Properties predicted by machine learning for known or invented materials (not simulated directly)

| formula | space group | theory | remark | maximum zone-center phonon frequency (no LO-TO splitting) [cm⁻¹] |
|---|---|---|---|---|
| tetragonal silver aluminium telluride | P-4m2 | ML-r²SCAN+rVV10 | without LO-TO splitting | 341 |
| cubic hafnium tungstate | P213 | ML-r2SCAN | without LO-TO splitting | 1061 |
| CaMgP2O7 | P-1 | ML-r²SCAN+U | without LO-TO splitting | 1197 |
| monoclinic PaOCl3 | C2/m | ML-r²SCAN+rVV10 | without LO-TO splitting | 614 |
| ScInNi2AgPt | P-62m | ML-r2SCAN | without LO-TO splitting | 246 |
| CrPt | Pmma | ML-r2SCAN | without LO-TO splitting | 232 |
| hexagonal Rb6Li2Mn5F22 | P63/mmc | ML-r²SCAN+U | without LO-TO splitting | 634 |
| La2HfO5 | P-3m1 | ML-r2SCAN | without LO-TO splitting | 685 |